Approximate values from a learned model for materials that may not exist

Calculations on YbKS2 (space group R-3m, no. 166) with ML-r²SCAN+rVV10 yield a shear modulus of 29.4 GPa.
With ML-r²SCAN, we obtain for As3Ru2RhGa3 (space group P-62m, no. 189) a shear modulus of 68 GPa.
With ML-r²SCAN+rVV10, we obtain for La2Hf2O5Te2 (space group I4/mmm) a shear modulus of 41.7 GPa.
With ML-r²SCAN+U, we obtain for Cr2O7P (space group P1, no. 1) a shear modulus of 35.6 GPa.
Calculations on CuSi4 (space group P3121) with ML-r²SCAN yield a shear modulus of 59 GPa.
With ML-r²SCAN+U, we obtain for Sr5CoO9F (space group P21/m, no. 11) a shear modulus of 38.6 GPa.
With ML-r²SCAN, we obtain for Pb3La8Ca3N9 (space group P4/nmm, no. 129) a shear modulus of 40.8 GPa.
With ML-r²SCAN+rVV10, we obtain for silver dicyanamide (space group P3121, no. 152) a shear modulus of 8.1 GPa.
With ML-r²SCAN+rVV10, we obtain for SnIn2ZnO6 (space group Pcca, no. 54) a shear modulus of 65 GPa.
Calculations on Au2TiAl (space group Pmmn) with ML-r²SCAN yield a shear modulus of 37.1 GPa.
Calculations on Mg6VZr2 (space group P-3m1, no. 164) with ML-r²SCAN yield a shear modulus of 29.9 GPa.
With ML-r²SCAN, we obtain for terbium metaborate (space group P1, no. 1) a shear modulus of 47.4 GPa.
With ML-DFT-LDA, we obtain for Ca4Nb3Zr (space group Cmmm, no. 65) a shear modulus of 19.2 GPa.
With ML-r²SCAN, we obtain for AgIn8(PF6)7F6 (space group P1) a shear modulus of 3.65 GPa.
Calculations on K2InCl5·H2O (space group Pnma) with ML-r²SCAN+U yield a shear modulus of 7.2 GPa.
Calculations on C11H21NO4 (space group P21) with ML-r²SCAN+rVV10 yield a shear modulus of 6.3 GPa.
Calculations on BaPdSb3 (space group Cmcm) with ML-r²SCAN+rVV10 yield a shear modulus of 21.2 GPa.
Calculations on LaFeC6N6 (space group P63/mmc, no. 194) with ML-DFT-LDA yield a shear modulus of 11.2 GPa.
With ML-r²SCAN+rVV10, we obtain for Ba2TmTaO6 (space group Fm-3m) a shear modulus of 98 GPa.
Calculations on SnSe (space group R-3m) with ML-r²SCAN+rVV10 yield a shear modulus of 18.3 GPa.
With ML-r²SCAN+U, we obtain for aluminium vanadate (space group Cmcm, no. 63) a shear modulus of 78 GPa.
Calculations on Y4BaSb4Se (space group I4/mmm, no. 139) with ML-GGA-PBEsol yield a shear modulus of 34.3 GPa.
Calculations on CuLa8 (space group P-62m, no. 189) with ML-r²SCAN yield a shear modulus of 13.7 GPa.
Calculations on NiFe2CaAs2O10 (space group P-1, no. 2) with ML-r²SCAN+U yield a shear modulus of 53 GPa.